ML estimates for possibly hypothetical materials:

At the ML-r2SCAN+U shifted to the HSE06 gap level, monoclinic YMnF7 (P21) shows an Abbe no. of 38.

According to ML-r²SCAN, orthorhombic FePd2Ga2 (Ibam) has an α_s (opaque sample) of 40 %.